Estimated by a model fitted to DFT

Formula & Method & Interface separation energy [J/m^2] \\
\hline
orthorhombic ScGe (010)/hexagonal Pt2Si3 (0001) stack & ML-estimated r²SCAN+rVV10 & 2.51 \\
cubic BaZrO3 (100)/monoclinic ZrSe3 (001) stack & ML-estimated r²SCAN+rVV10 & 0.45 \\
rhombohedral Ti8C5 (0001)/tetragonal NbAs (101) stack & ML-estimated r²SCAN+rVV10 & 4.04 \\
hexagonal Ti2AlC (0001)/hexagonal SrPd5 (10-10) stack & ML-estimated r²SCAN+rVV10 & 4.95 \\